Predictions of a model fitted to DFT for possibly hypothetical materials

ML-r2SCAN+rVV10 predicts that In8NiSe17S2 in P1 (remark: without LO-TO splitting) has a highest optical phonon frequency at Γ of 328 cm⁻¹. ML-r2SCAN+rVV10 predicts that rhombohedral AlIrSe3 in No. 160 (remark: without LO-TO splitting) has a highest optical phonon frequency at Γ of 388 cm⁻¹. ML-r²SCAN predicts that rhombohedral Y2(SeO4)3 in No. 167 (remark: without LO-TO splitting) has a highest optical phonon frequency at Γ of 1002 cm⁻¹. ML-r2SCAN+rVV10 predicts that RbTlIn2Te4 in P4/mcc (remark: without LO-TO splitting) has a highest optical phonon frequency at Γ of 196 cm⁻¹. ML-r²SCAN predicts that monoclinic MgZrSi2O7 in No. 5 (remark: without LO-TO splitting) has a highest optical phonon frequency at Γ of 1062 cm⁻¹. ML-r²SCAN gives monoclinic Sc3Ta2Ga5Cu6 in No. 11 (remark: without LO-TO splitting) a highest optical phonon frequency at Γ of 289 cm⁻¹. ML-r²SCAN gives monoclinic K3BiO3 in No. 12 (remark: without LO-TO splitting) a highest optical phonon frequency at Γ of 588 cm⁻¹. ML-r²SCAN gives orthorhombic Ca2TeO5 in No. 29 (remark: without LO-TO splitting) a highest optical phonon frequency at Γ of 780 cm⁻¹. ML-r2SCAN+rVV10 gives Mg2MnCd2Se5 in P4/mmm (remark: without LO-TO splitting) a highest optical phonon frequency at Γ of 283 cm⁻¹. ML-r²SCAN predicts that monoclinic KEuGeO4 in No. 4 (remark: without LO-TO splitting) has a highest optical phonon frequency at Γ of 803 cm⁻¹. ML-r²SCAN predicts that orthorhombic Li14V3AgF21 in No. 47 (remark: without LO-TO splitting) has a highest optical phonon frequency at Γ of 560 cm⁻¹. ML-r²SCAN gives Ac2GeMoO8 in I-4 (remark: without LO-TO splitting) a highest optical phonon frequency at Γ of 857 cm⁻¹. ML-r²SCAN gives monoclinic CdCr4PbS8 in No. 7 (remark: without LO-TO splitting) a highest optical phonon frequency at Γ of 376 cm⁻¹. ML-r2SCAN+rVV10 gives monoclinic Ba4As2Te in No. 9 (remark: without LO-TO splitting) a highest optical phonon frequency at Γ of 147 cm⁻¹. ML-r²SCAN predicts that Ba2Ga2GeO6 in C2/m (remark: without LO-TO splitting) has a highest optical phonon frequency at Γ of 722 cm⁻¹. ML-r2SCAN+U gives YMn2V2CoO12 in Cm (remark: without LO-TO splitting) a highest optical phonon frequency at Γ of 876 cm⁻¹. ML-r2SCANh gives orthorhombic NaCaSb in No. 62 (remark: without LO-TO splitting) a highest optical phonon frequency at Γ of 218 cm⁻¹. ML-r²SCAN gives tetragonal Ga5Al3As8 in No. 81 (remark: without LO-TO splitting) a highest optical phonon frequency at Γ of 365 cm⁻¹. ML-r2SCANh gives NaInTe2 in I-42d (remark: without LO-TO splitting) a highest optical phonon frequency at Γ of 194 cm⁻¹. ML-r2SCAN+U+rVV10 predicts that Mn3O2(SO4) in R3 (remark: without LO-TO splitting) has a highest optical phonon frequency at Γ of 1024 cm⁻¹. ML-r2SCAN+rVV10 gives orthorhombic C13H14Cl2CoO2 in No. 44 (remark: without LO-TO splitting) a highest optical phonon frequency at Γ of 3347 cm⁻¹. ML-r²SCAN predicts that KYZrO4 in P-421m (remark: without LO-TO splitting) has a highest optical phonon frequency at Γ of 727 cm⁻¹. ML-PBEsol+U gives KZrO2 in R-3m (remark: without LO-TO splitting) a highest optical phonon frequency at Γ of 518 cm⁻¹. ML-r2SCAN+rVV10 predicts that monoclinic Pb2PdBr6 in No. 14 (remark: without LO-TO splitting) has a highest optical phonon frequency at Γ of 228 cm⁻¹. ML-r²SCAN gives orthorhombic Ba2SmOsO6 in No. 22 (remark: without LO-TO splitting) a highest optical phonon frequency at Γ of 792 cm⁻¹. ML-HSE06 predicts that hexagonal KCu2ScCs2S6 in No. 176 (remark: without LO-TO splitting) has a highest optical phonon frequency at Γ of 450 cm⁻¹. ML-r2SCAN+U+rVV10 gives monoclinic GaI3 in No. 12 (remark: without LO-TO splitting) a highest optical phonon frequency at Γ of 243 cm⁻¹. ML-r²SCAN predicts that monoclinic Eu(SCN)2 in No. 15 (remark: without LO-TO splitting) has a highest optical phonon frequency at Γ of 2071 cm⁻¹. ML-r2SCAN+rVV10 gives SrSc2S4 in R-3c (remark: without LO-TO splitting) a highest optical phonon frequency at Γ of 373 cm⁻¹. ML-r²SCAN predicts that hexagonal Ac3PrCu4Ge6 in No. 187 (remark: without LO-TO splitting) has a highest optical phonon frequency at Γ of 228 cm⁻¹. ML-r²SCAN predicts that orthorhombic NaCa2GaF8 in No. 65 (remark: without LO-TO splitting) has a highest optical phonon frequency at Γ of 541 cm⁻¹. ML-PBEsol+U gives cubic AsPO3 in No. 216 (remark: without LO-TO splitting) a highest optical phonon frequency at Γ of 1132 cm⁻¹.